Machine-learning estimates, not calculations

- TaIr3(110) [Pm-3m]/Ga2Te5(101) [I4/m] interface: ML-predicted r²SCAN+rVV10 (remark: this method failed a lab check: work of separation) W_sep 3 J m-2
- Hf5Ge3(10-10) [P6_3/mcm]/CuTe(001) [Pmmn] interface: ML-predicted r²SCAN+rVV10 W_sep 2.09 J m-2
- MoO3(100) [Pnma]/InN(11-20) [P6_3mc] interface: ML-predicted r²SCAN+rVV10 W_sep 0.44 J m-2
- Pb(100) [Fm-3m]/Ni3Se2(10-11) [R32] interface: ML-predicted r²SCAN+rVV10 W_sep 0.87 J m-2
- YSi2(11-20) [P6/mmm]/GaP(110) [F-43m] interface: ML-predicted r²SCAN+rVV10 (remark: this method failed a lab check: work of separation) W_sep 0.94 J m-2
- Ag(110) [Fm-3m]/Pt3Ge(112) [I4/mcm] interface: ML-predicted r²SCAN+rVV10 W_sep 2.55 J m-2
- I4/mcm Hf2Si(211) on P-421m BaS3(100): ML-predicted r²SCAN+rVV10 (remark: this method failed a lab check: work of separation) W_sep 2.83 J m-2
- K2PtS2(011) [Immm]/La2O2Te(101) [I4/mmm] interface: ML-predicted r²SCAN+rVV10 W_sep 0.53 J m-2